Estimates for ideal, clean interfaces

estimated r²SCAN+rVV10 run on NiS(112̄0) on MgO₂H₂(0001) (remark: this method failed a lab check: work of separation) finished: work of separation = 0.4 J/m²
estimated r²SCAN+rVV10 run on In(110) on CaAg(010) finished: work of separation = 1.5 J/m²
estimated r²SCAN+rVV10 run on Ni₃Sn₄(100) on BaCO₃(001) (remark: this method failed a lab check: work of separation) finished: work of separation = 0.9 J/m²
estimated r²SCAN+rVV10 run on V-terminated SrVO₃(001) (cubic perovskite type)/CuZn(110) interface (remark: this method has passed no lab check, and failed one on pairs that react) finished: work of separation = 1.1 J/m²
estimated r²SCAN+rVV10 run on Ta(110) on ZrS₂(0001) (remark: this method failed a lab check: work of separation) finished: work of separation = 2.3 J/m²
estimated r²SCAN+rVV10 run on AuSn(101̄1) on LiI(100) (remark: this method failed a lab check: work of separation) finished: work of separation = 0.4 J/m²
estimated r²SCAN+rVV10 run on AlTi₄N₃(0001) on Ar(100) (remark: this method failed a lab check: work of separation) finished: work of separation = 0.2 J/m²
estimated r²SCAN+rVV10 run on Ti₃Se₄(101̄0) on Ta₃Al₂C(110) finished: work of separation = 2.2 J/m²
estimated r²SCAN+rVV10 run on P-4m2 InGaP2(100) [zincblende (110)] on Fddd Ag2SO4(011) finished: work of separation = 1.3 J/m²
estimated r²SCAN+rVV10 run on PrCd(111) on LaSb(100) finished: work of separation = 1.3 J/m²
estimated r²SCAN+rVV10 run on LaBi(100) on Po(100) finished: work of separation = 0.8 J/m²
estimated r²SCAN+rVV10 run on SrZnF₄(001) on cubic LaAlO₃(110) finished: work of separation = 1.6 J/m²